Crystal, Space group, System, Method, Remark, Charge-state transition level (+1/0) referenced to the VBM [eV]
monoclinic YBiO4, P2/c, gallium substitutional on bismuth, ML-r2SCAN with HSE06 band edges, further charges may be stable, 1.13
monoclinic La2Ti2SiO9, C2/m, vanadium substitutional on lanthanum, ML-DD-RSH-CAM, further charges may be stable, 2.60
CaSn(BO3)2, R-3, H on O's site, ML-r2SCAN with HSE06 band edges, further charges may be stable, 4.33
rhombohedral In2O3, R-3c, dysprosium substitutional on indium, ML-hybrid DFT (HSE06), further charges may be stable; 4f levels left out, 0.30
triclinic SmAgUO5, P-1, uranium interstitial, ML-hybrid DFT (HSE06), further charges may be stable; 4f levels left out, 2.36
tetragonal CaS, P42/m, lithium in an interstitial position, ML-r2SCAN with HSE06 band edges, further charges may be stable, 3.52
tetragonal SiS2, P42/nmc, silicon vacancy, ML-hybrid DFT (HSE06), further charges may be stable, 0.49
trigonal AuInP2Se6, P-31c, sulfur substitutional on selenium, ML-r2SCAN+rVV10 with HSE06 band edges, further charges may be stable, 0.07
triclinic Rb4Ti2As2Ir2Pb9, P-1, arsenic vacancy, ML-hybrid DFT (HSE06), further charges may be stable, 0.53
monoclinic Nb2O5, C2/m, tungsten substitutional on niobium, ML-r2SCAN with HSE06 band edges, further charges may be stable, 3.21
Be5Ga2As6, Pbam, As vacancy, ML-r2SCAN with HSE06 band edges, further charges may be stable, 0.39
trigonal Mo2Se3S, P3m1, hydrogen in an interstitial position, ML-DD-RSH-CAM, further charges may be stable, 1.00
monoclinic Rb2MgAg2GeTe4Se2, P21/c, antimony substitutional on germanium, ML-hybrid DFT (HSE06), further charges may be stable, 0.68
trigonal BaNa2MgV2O8, P-3, magnesium vacancy, ML-r2SCAN with HSE06 band edges, further charges may be stable, 1.20
monoclinic C22H16O2, Pc, carbon interstitial, ML-DD-RSH-CAM, further charges may be stable, 1.89
orthorhombic Hg3CdS4, Pmn21, fluorine substitutional on sulfur, ML-r2SCAN+rVV10 with HSE06 band edges, further charges may be stable, 0.86